Estimates for ideal, clean interfaces

Calculations on YH$_2$ (111) [Fm$\bar{3}$m] on TaTe$_2$ (20$\bar{1}$) [C2/m] with ML-predicted r2SCAN+rVV10 yield a W$_{sep}$ of 1.38 J m⁻².

With ML-predicted r2SCAN+rVV10, we obtain for P4/mbm Hf3Si2(100) on Pnma PtSi(011) a W$_{sep}$ of 3.55 J m⁻².

Calculations on Mg$_2$Si (110) [Fm$\bar{3}$m] on AlInP$_2$ (112) [P$\bar{4}$m2] [zincblende (110)] with ML-predicted r2SCAN+rVV10 yield a W$_{sep}$ of 1.13 J m⁻².

With ML-predicted r2SCAN+rVV10, we obtain for Bi$_2$Ru$_2$O$_7$ (110) [Fd$\bar{3}$m] on LiB$_3$O$_5$ (100) [Pna2$_1$] (remark: this method failed a lab check: work of separation) a W$_{sep}$ of 1.36 J m⁻².

Calculations on Gd$_2$BiO$_2$ (001) [I4/mmm] on TiC (100) [Fm$\bar{3}$m] with ML-predicted r2SCAN+rVV10 yield a W$_{sep}$ of 2.54 J m⁻².

Calculations on P6/mmm AlB2(0001) on Fm-3m InTe(111) with ML-predicted r2SCAN+rVV10 yield a W$_{sep}$ of 1.06 J m⁻².

Calculations on F-43m BeTe(111)A on P-3m1 La2O3(01-11) with ML-predicted r2SCAN+rVV10 yield a W$_{sep}$ of 1.22 J m⁻².

With ML-predicted r2SCAN+rVV10, we obtain for Pm-3n Mo3Si(111) on P63/mmc Ti3Al(0001) a W$_{sep}$ of 4.17 J m⁻².

Calculations on TiGa$_3$ (112) [I4/mmm] on BeS (110) [F$\bar{4}$3m] with ML-predicted r2SCAN+rVV10 (remark: this method failed a lab check: work of separation) yield a W$_{sep}$ of 0.78 J m⁻².

With ML-predicted r2SCAN+rVV10, we obtain for Zr$_5$Ge$_3$ (10$\bar{1}$0) [P6$_3$/mcm] on BiOBr (001) [P4/nmm] (remark: this method failed a lab check: work of separation) a W$_{sep}$ of 1.2 J m⁻².

With ML-predicted r2SCAN+rVV10, we obtain for BeO (10$\bar{1}$0) [P6$_3$mc] on Ca$_4$As$_2$O (001) [I4/mmm] a W$_{sep}$ of 1.33 J m⁻².

With ML-predicted r2SCAN+rVV10, we obtain for Fm-3m HfN(100) on I4/mcm CoSn2(101) a W$_{sep}$ of 1.85 J m⁻².

Calculations on Cmcm ScGe(010) on Pca21 ZrO2(110) with ML-predicted r2SCAN+rVV10 (remark: this method failed a lab check: work of separation) yield a W$_{sep}$ of 2.07 J m⁻².

With ML-predicted r2SCAN+rVV10, we obtain for TiW (100) [Fd$\bar{3}$m] [bcc (100)] on MoP$_2$ (010) [Cmc2$_1$] a W$_{sep}$ of 4.48 J m⁻².

Calculations on Pnma LaRhO3(110) on Pnma Sr2Sn(100) with ML-predicted r2SCAN+rVV10 yield a W$_{sep}$ of 2.44 J m⁻².

With ML-predicted r2SCAN+rVV10, we obtain for P6/mmm LaGa2(0001) on P63/mmc Ru(10-10) a W$_{sep}$ of 3.89 J m⁻².

With ML-predicted r2SCAN+rVV10, we obtain for Ga$_2$O$_3$ (100) [C2/m] on MgRh$_2$O$_4$ (100) [Fd$\bar{3}$m] a W$_{sep}$ of 1.46 J m⁻².

Calculations on Ba$_3$Nb$_2$O$_8$ (01$\bar{1}$2) [R$\bar{3}$m] on MgB$_7$ (010) [Imma] with ML-predicted r2SCAN+rVV10 yield a W$_{sep}$ of 1.6 J m⁻².

With ML-predicted r2SCAN+rVV10, we obtain for Fm-3m HgPo(100) on P-6m2 WC(10-10) a W$_{sep}$ of 1.41 J m⁻².

With ML-predicted r2SCAN+rVV10, we obtain for FeB (001) [Pnma] on CaHI (001) [P4/nmm] (remark: this method failed a lab check: work of separation) a W$_{sep}$ of 0.1 J m⁻².

Calculations on P6/mmm LaCu2(10-11) on Fm-3m LaH2(110) with ML-predicted r2SCAN+rVV10 yield a W$_{sep}$ of 1.38 J m⁻².

Calculations on Nb (110) deposited on matlockite-structured BiOCl (001) with ML-predicted r2SCAN+rVV10 (remark: this method failed a lab check: a work of adhesion's change between two substrates) yield a W$_{sep}$ of 1.2 J m⁻².

With ML-predicted r2SCAN+rVV10, we obtain for Na (111) [Im$\bar{3}$m] on Ti (0001) [P6$_3$/mmc] a W$_{sep}$ of 1.24 J m⁻².

Calculations on Pm-3m NbIr3(100) on Fm-3m LiBr(110) with ML-predicted r2SCAN+rVV10 (remark: this method failed a lab check: work of separation) yield a W$_{sep}$ of 0.88 J m⁻².

Calculations on Zr$_9$S$_2$ (001) [I4$_1$/amd] on ScNi$_2$ (100) [Fd$\bar{3}$m] with ML-predicted r2SCAN+rVV10 yield a W$_{sep}$ of 3.71 J m⁻².

Calculations on Fm-3m Pd(111) on I4/mmm Rb2HgO2(001) with ML-predicted r2SCAN+rVV10 (remark: this method failed a lab check: work of separation) yield a W$_{sep}$ of 0.43 J m⁻².

Calculations on Ru (0001) deposited on Ca-terminated orthorhombic perovskite-structured CaZrO$_3$ (010) with ML-predicted r2SCAN+rVV10 (remark: this method failed a lab check: a work of adhesion's change between two substrates) yield a W$_{sep}$ of 1.23 J m⁻².

Calculations on Au (100) [Fm$\bar{3}$m] on Fe$_3$Al$_2$Si$_4$ (010) [Cmcm] with ML-predicted r2SCAN+rVV10 yield a W$_{sep}$ of 3.22 J m⁻².

With ML-predicted r2SCAN+rVV10, we obtain for SrNb$_4$O$_6$ (001) [P4/mmm] on PbZrO$_3$ (001) [Pbam] (remark: this method failed a lab check: work of separation) a W$_{sep}$ of 2.71 J m⁻².

Calculations on CuTe (001) [Pmmn] on NdSF (001) [P4/nmm] with ML-predicted r2SCAN+rVV10 (remark: this method failed a lab check: work of separation) yield a W$_{sep}$ of 0.3 J m⁻².

With ML-predicted r2SCAN+rVV10, we obtain for AlF$_3$ (10$\bar{1}$4) [R$\bar{3}$c] on In$_2$Ge$_2$O$_7$ (010) [C2/m] a W$_{sep}$ of 1.29 J m⁻².

Calculations on Ta$_2$Se$_3$ (10$\bar{1}$) [P2$_1$/m] on Nb$_3$Al$_2$C (100) [P4$_1$32] with ML-predicted r2SCAN+rVV10 yield a W$_{sep}$ of 1.57 J m⁻².